Output of a DFT surrogate for materials that may not exist:

With ML-r2SCAN with HSE06 band edges, we obtain for a Ga monovacancy in Bi₁₅Sc₁₆GaO₄₈ (R3, No. 146) (optimal growth conditions for forming the defect) (remark: further charges may be stable) an E_form (E_F at midgap) of 0.48 eV.